Machine-learning estimates, not calculations

ML-predicted r2SCAN+rVV10 predicts that P63/mmc CuAlO2(10-10) on Fd-3m Si(100) has a work of interfacial separation of 0.95 J/m².

ML-predicted r2SCAN+rVV10 gives Fe (110) bonded to ZnAl<sub>2</sub>O<sub>4</sub> (001) (remark: this method failed a lab check: a work of adhesion's change between two substrates) a work of separation (WoS) of 1.35 J/m².

ML-predicted r2SCAN+rVV10 predicts that Pm-3m LaMg(110) on Ia-3 Pr2O3(110) (remark: this method failed a lab check: work of separation) has a work of interfacial separation of 1.5 J/m².

ML-predicted r2SCAN+rVV10 predicts that Co<sub>2</sub>FeAl (110) (Fm-3m)/LaGa<sub>2</sub> (10-12) (P6/mmm) has a work of interfacial separation of 2.55 J/m².

ML-predicted r2SCAN+rVV10 predicts that P-62m Pd2Si(10-10) on Fm-3m Au(110) has a work of interfacial separation of 2.64 J/m².

ML-predicted r2SCAN+rVV10 gives HfSi<sub>2</sub> (001) (Cmcm)/TiAl<sub>3</sub> (001) (I4/mmm) a work of interfacial separation of 3.22 J/m².

ML-predicted r2SCAN+rVV10 predicts that P42/mnm SnO2(100) on P213 ZrOS(110) has a work of interfacial separation of 0.95 J/m².

ML-predicted r2SCAN+rVV10 gives ZrMo<sub>2</sub> (111) (Fd-3m)/Mo (111) (Im-3m) a work of interfacial separation of 5.06 J/m².

ML-predicted r2SCAN+rVV10 gives Ni<sub>3</sub>N (10-11) (P6<sub>3</sub>22)/LaMg<sub>2</sub> (110) (Fd-3m) a work of interfacial separation of 3.57 J/m².

ML-predicted r2SCAN+rVV10 predicts that ZnPtF<sub>6</sub> (01-12) (R-3)/BiVO<sub>4</sub> (010) (Pbcn) has a work of interfacial separation of 0.77 J/m².

ML-predicted r2SCAN+rVV10 gives SrZrO<sub>3</sub> (101) (Pnma)/Rb<sub>2</sub>Se<sub>3</sub> (010) (Cmc2<sub>1</sub>) a work of interfacial separation of 0.82 J/m².

ML-predicted r2SCAN+rVV10 predicts that P-3m1 Ag2F(10-10) on I-42d CuInS2(110) (remark: this method failed a lab check: work of separation) has a work of interfacial separation of 1.21 J/m².

ML-predicted r2SCAN+rVV10 predicts that TaB (111) (Cmcm)/GaO<sub>2</sub>H (100) (Pnma) (remark: this method failed a lab check: work of separation) has a work of interfacial separation of 1.39 J/m².

ML-predicted r2SCAN+rVV10 predicts that Ti<sub>2</sub>O<sub>3</sub> (0001) (R-3c)/TaN (10-10) (P-62m) has a work of interfacial separation of 3.46 J/m².

ML-predicted r2SCAN+rVV10 gives ZnSe (110) (F-43m)/RuAl<sub>2</sub> (001) (Fddd) a work of interfacial separation of 1.13 J/m².

ML-predicted r2SCAN+rVV10 predicts that ScPd<sub>3</sub> (110) (Pm-3m)/SmSI (0001) (R-3m) (remark: this method failed a lab check: work of separation) has a work of interfacial separation of 0.83 J/m².

ML-predicted r2SCAN+rVV10 gives TiRu (110) (Pm-3m)/Cu<sub>3</sub>Al (001) (Pmmn) a work of interfacial separation of 3.76 J/m².

ML-predicted r2SCAN+rVV10 predicts that Be (0001) (P6<sub>3</sub>/mmc)/Ta<sub>2</sub>C (10-10) (P-3m1) has a work of interfacial separation of 4.52 J/m².

ML-predicted r2SCAN+rVV10 predicts that Co<sub>2</sub>FeAl (111) (Fm-3m)/W (111) (Pm-3n) has a work of interfacial separation of 6.55 J/m².

ML-predicted r2SCAN+rVV10 predicts that I4/mmm Sr3Ti2O7(001) on R-3 CaSnO3(10-14) has a work of interfacial separation of 0.8 J/m².

ML-predicted r2SCAN+rVV10 gives ScAs (100) (Fm-3m)/Pr<sub>2</sub>O<sub>2</sub>S (01-11) (P-3m1) (remark: this method failed a lab check: work of separation) a work of interfacial separation of 1.08 J/m².

ML-predicted r2SCAN+rVV10 gives Pnma Cr3C2(001) on Fm-3m CeO2(111) (remark: this method failed a lab check: work of separation) a work of interfacial separation of 2.79 J/m².

ML-predicted r2SCAN+rVV10 predicts that AlGaAs<sub>2</sub> (100) (P-4m2) [zincblende (110)]/InSb (110) (F-43m) has a work of interfacial separation of 0.69 J/m².

ML-predicted r2SCAN+rVV10 predicts that Fe(110) on Sr2TiO4(001) (K2NiF4 structure) (remark: this method failed a lab check: a work of adhesion's change between two substrates) has a work of separation (WoS) of 1.12 J/m².

ML-predicted r2SCAN+rVV10 predicts that P-6m2 NbN(10-12) on Fm-3m Ir(100) has a work of interfacial separation of 5.53 J/m².

ML-predicted r2SCAN+rVV10 gives P-3m1 Co2AlSi2(11-20) on Pm-3n V3Si(100) a work of interfacial separation of 4.23 J/m².

ML-predicted r2SCAN+rVV10 predicts that Nb<sub>3</sub>Ge (111) (Pm-3n)/PbTi<sub>3</sub>O<sub>7</sub> (001) (P2<sub>1</sub>/m) (remark: this method failed a lab check: work of separation) has a work of interfacial separation of 2.57 J/m².

ML-predicted r2SCAN+rVV10 gives AuZn (111) (Pm-3m)/LuIr<sub>2</sub> (111) (Fd-3m) a work of interfacial separation of 3.22 J/m².

ML-predicted r2SCAN+rVV10 gives Mg (0001) (P6<sub>3</sub>/mmc)/NbAs<sub>2</sub> (001) (C2/m) a work of interfacial separation of 1.91 J/m².

ML-predicted r2SCAN+rVV10 gives Mg (0001) bonded to TaN-ended Ta<sub>2</sub>N (−12−11) (remark: this method has passed no lab check, and failed one on pairs that react) a work of separation (WoS) of 2.54 J/m².

ML-predicted r2SCAN+rVV10 predicts that P4/nmm BaZrN2(001) on P-43m Cu3TaSe4(100) has a work of interfacial separation of 1.26 J/m².

ML-predicted r2SCAN+rVV10 predicts that Na(110) on NbSi2(0001) (C40 structure) (remark: this method has passed no lab check, and failed one on pairs that react) has a work of separation (WoS) of 1.2 J/m².